Estimated by a model fitted to DFT

surrogate HSE06 run on monoclinic HfO2, O vacancy paired with a Cu interstitial (remark: shallow levels aren't counted) finished: +1/0 level relative to the VBM = 4.88 eV